Surrogate-model predictions

* cubic CeO2, pair made of substitutional boron on the cerium site and substitutional tungsten on the cerium site: surrogate HSE06 pair binding energy (neutral defects, > 0 is attractive) 2.73 eV
* HfO2 in Pca21, interstitial Co next to interstitial N: surrogate HSE06 pair binding energy (Co_i^{•••} + N_i^{•••} ⇌ (Co_i–N_i)^{••••••}, > 0 is attractive) -1.04 eV
* beta-Ga2O3 in C2/m, No. 12, pair made of substitutional molybdenum on the gallium site and an oxygen monovacancy: ML-estimated HSE06 pair binding energy (Fermi level in the middle of the gap, > 0 is attractive) -0.64 eV
* 4H-SiC in P6_3mc, No. 186, pair made of substitutional fluorine on the carbon site and substitutional nitrogen on the silicon site: estimated HSE06 pair binding energy (Fermi level at the conduction band minimum, > 0 is attractive) 3.05 eV
* anatase TiO2 in I41/amd, As on O's site next to a vacancy of O: ML-HSE06 pair binding energy (As_O^{••••••} + V_O^{••} ⇌ (As_O–V_O)^{••••••••}, > 0 is attractive) -0.54 eV
* beta-Si3N4, pair made of substitutional boron on the silicon site and substitutional strontium on the silicon site: ML-estimated HSE06 pair binding energy (B_Si′ + Sr_Si′′ ⇌ (B_Si–Sr_Si)′′′, > 0 is attractive) -0.58 eV
* hexagonal La2O3, pair made of substitutional rhenium on the lanthanum site and interstitial cobalt: estimated HSE06 pair binding energy (neutral defects, > 0 is attractive) 1.07 eV
* 2H-MoS2 in P63/mmc, Ga on Mo's site next to P on S's site: surrogate HSE06 pair binding energy (Ga_Mo′′ + P_S′ ⇌ (Ga_Mo–P_S)′′′, > 0 is attractive) -0.68 eV
* BN in F-43m, No. 216, pair made of substitutional gallium on the nitrogen site and substitutional sulfur on the nitrogen site: ML-predicted HSE06 pair binding energy (Ga_N^{•} + S_N^{•} ⇌ (Ga_N–S_N)^{••}, > 0 is attractive) -0.48 eV
* wurtzite ZnO in P6_3mc, No. 186, pair made of substitutional phosphorus on the zinc site and interstitial manganese: ML-HSE06 pair binding energy (Fermi level in the middle of the gap, > 0 is attractive) -0.65 eV
* sapphire (Al2O3), pair made of substitutional tin on the aluminum site and substitutional tin on the aluminum site: ML-HSE06 pair binding energy (Sn_Al^{•} + Sn_Al^{•} ⇌ (Sn_Al–Sn_Al)^{••}, > 0 is attractive) -0.47 eV
* cubic CdTe, pair made of substitutional lithium on the cadmium site and substitutional yttrium on the cadmium site: ML-HSE06 pair binding energy (neutral defects, > 0 is attractive) 1.84 eV
* cubic In2O3, pair made of substitutional scandium on the indium site and interstitial oxygen: estimated HSE06 pair binding energy (Sc_In^{×} + O_i^{••} ⇌ (Sc_In–O_i)^{••}, > 0 is attractive) 0.57 eV
* wurtzite GaN, pair made of substitutional hafnium on the gallium site and substitutional sulfur on the nitrogen site: surrogate HSE06 pair binding energy (Hf_Ga^{•} + S_N^{•} ⇌ (Hf_Ga–S_N)^{••}, > 0 is attractive) -0.75 eV
* ordered Hf0.5Zr0.5O2 in Pc, No. 7, pair made of substitutional copper on the hafnium site and substitutional tellurium on the oxygen site, an ordered alloy: ML-HSE06 pair binding energy (Cu_Hf′′ + Te_O^{••} ⇌ (Cu_Hf–Te_O)^{×}, > 0 is attractive) 2.7 eV
* zinc-blende Si0.5Ge0.5, pair made of substitutional platinum on the germanium site and interstitial beryllium, an ordered alloy: estimated HSE06 pair binding energy (Pt_Ge^{×} + Be_i^{×} ⇌ (Pt_Ge–Be_i)^{×}, > 0 is attractive) 1.13 eV
* zinc-blende ZnS, pair made of substitutional molybdenum on the zinc site and a sulfur monovacancy: estimated HSE06 pair binding energy (Mo_Zn′ + V_S′ ⇌ (Mo_Zn–V_S)′′, > 0 is attractive) 1.62 eV
* 2H-WSe2, pair made of substitutional gallium on the tungsten site and interstitial hydrogen: ML-HSE06 pair binding energy (Ga_W′′ + H_i^{•} ⇌ (Ga_W–H_i)′, > 0 is attractive) 1.09 eV
* alpha-Ge, pair made of substitutional oxygen and substitutional antimony: ML-HSE06 pair binding energy (Fermi level at the valence band maximum, > 0 is attractive) 0.5 eV
* Cu2O in Pn-3m, No. 224, pair made of substitutional bromine on the oxygen site and substitutional silicon on the copper site: estimated HSE06 pair binding energy (Br_O^{•} + Si_Cu^{•} ⇌ (Br_O–Si_Cu)^{••}, > 0 is attractive) -0.64 eV
* α-quartz GeO2, pair made of substitutional magnesium on the germanium site and interstitial chromium: surrogate HSE06 pair binding energy (Mg_Ge′′ + Cr_i^{•} ⇌ (Mg_Ge–Cr_i)′, > 0 is attractive) 2.58 eV
* diamond cubic Si, pair made of substitutional gallium and substitutional selenium: ML-estimated HSE06 pair binding energy (Ga_Si′ + Se_Si^{••} ⇌ (Ga_Si–Se_Si)^{•}, > 0 is attractive) 1.41 eV
* monoclinic ZrO2 in P2_1/c, No. 14, pair made of substitutional gallium on the zirconium site and interstitial beryllium: surrogate HSE06 pair binding energy (neutral defects, > 0 is attractive) 4.07 eV
* α-quartz SiO2 in P3_221, No. 154, pair made of substitutional niobium on the silicon site and interstitial oxygen: ML-HSE06 pair binding energy (Nb_Si^{•} + O_i^{•} ⇌ (Nb_Si–O_i)^{••}, > 0 is attractive) -0.54 eV
* zinc-blende GaAs in F-43m, No. 216, pair made of substitutional hafnium on the gallium site and substitutional magnesium on the gallium site: ML-predicted HSE06 pair binding energy (Fermi level at the valence band maximum, > 0 is attractive) 0.31 eV
* wurtzite AlN in P63mc, Ba on Al's site next to interstitial Mn: estimated HSE06 pair binding energy (Ba_Al^{×} + Mn_i^{••} ⇌ (Ba_Al–Mn_i)^{••}, > 0 is attractive) 1.79 eV
* tetragonal SrTiO3 in I4/mcm, No. 140, pair made of substitutional arsenic on the titanium site and substitutional manganese on the strontium site: ML-estimated HSE06 pair binding energy (neutral defects, > 0 is attractive) 0.35 eV
* GaSb-I, pair made of substitutional tin on the gallium site and interstitial lithium: ML-estimated HSE06 pair binding energy (Sn_Ga^{•} + Li_i^{•} + 2 e⁻ ⇌ (Sn_Ga–Li_i)^{×}, > 0 is attractive) 0 eV
* Si2N2O in Cmc21, interstitial C next to interstitial Cl: surrogate HSE06 pair binding energy (neutral defects, > 0 is attractive) 1.98 eV
* hafnon (HfSiO4), pair made of substitutional fluorine on the oxygen site and substitutional germanium on the silicon site: ML-HSE06 pair binding energy (F_O′ + Ge_Si′′ ⇌ (F_O–Ge_Si)′′′, > 0 is attractive) 0.44 eV
* rock-salt MgO, pair made of substitutional chlorine on the oxygen site and a magnesium monovacancy: ML-HSE06 pair binding energy (Fermi level at the valence band maximum, > 0 is attractive) 1.57 eV
* zinc-blende InP in F-43m, As on P's site next to Ga on P's site: ML-HSE06 pair binding energy (Fermi level at the conduction band minimum, > 0 is attractive) 0.01 eV